Estimated by a model fitted to DFT

formula	functional	remark	work of separation [J/m2]
film of iridium (111) on palladium silicide (10−11) (Fe2P structure)	estimated r²SCAN+rVV10	this method has passed no lab check, and failed one on pairs that react	3.43
Fm-3m TiC(100) on Cmcm NiB(010)	estimated r²SCAN+rVV10	-	3.53